Surrogate-model predictions

{"compound": "beta-Si3N4", "system": "O-As pair (O(N)–As(N))", "method": "surrogate DFT-HSE06", "E_bind (neutral pair from neutral constituents, positive if bound) [eV]": 0.53}
{"compound": "baddeleyite-type HfO2", "system": "Ti-Nb pair (Ti(Hf)–Nb(Hf))", "method": "estimated DFT-HSE06", "remark": "shallow levels aren't counted", "trap level E_t − E_v (-/2-) [eV]": 4.77}